{"formula": "triclinic LuGe7HSe8", "sg": "P-1", "xc": "ML-GW (G₀W₀@r²SCAN)", "predicted band gap [eV]": 1.68}
{"formula": "tetragonal Li2TlAsS4", "sg": "I-42m", "case": "Tl_Li center", "xc": "ML-hybrid DFT (HSE06)", "remark": "further charges may be stable", "transition level above valence band (0/-1) [eV]": 2.16}